# A fitted model's guesses for known or invented materials (not simulated directly)

1. melt-quenched amorphous CoBN (atomic ratio Co:B:N = 7:10:83): ML-r2SCAN (remark: a learned potential made the glass; the modulus is about 15% above a fully relaxed glass's) Young's modulus (Y) 46.6 GPa
2. a-MoTaSi (atomic ratio Mo:Ta:Si = 82:9:9): ML-r2SCAN (remark: a learned potential made the glass; the modulus is about 15% above a fully relaxed glass's) Young's modulus (Y) 178 GPa
3. melt-quenched amorphous Ta₁₄.₂La₁₂.₉Si₆O₆₆.₉: ML-r²SCAN+rVV10 (remark: a learned potential made the glass) Young's modulus (Y) 81 GPa
4. a-CoTaHf (atomic ratio Co:Ta:Hf = 63:22:15): ML-r2SCAN (remark: a learned potential made the glass; the modulus is about 15% above a fully relaxed glass's) Young's modulus (Y) 148 GPa
5. melt-quenched amorphous GeAsSeS (atomic ratio Ge:As:Se:S = 52:12:20:16): ML-r²SCAN+rVV10 (remark: a learned potential made the glass) Young's modulus (Y) 41.4 GPa
6. melt-quenched amorphous BC:H (52 at.% B, 9 at.% C and 39 at.% H, 2.313 g/cc): ML-r²SCAN+rVV10 (remark: a learned potential made the glass) Young's modulus (Y) 326 GPa
7. amorphous Hf78Zr14Al8 oxynitride with 15% N: ML-r²SCAN+rVV10 (remark: a learned potential made the glass) Young's modulus (Y) 156 GPa
8. a-NiAuB (atomic ratio Ni:Au:B = 71:20:9): ML-r2SCAN (remark: a learned potential made the glass; the modulus is about 15% above a fully relaxed glass's) Young's modulus (Y) 95 GPa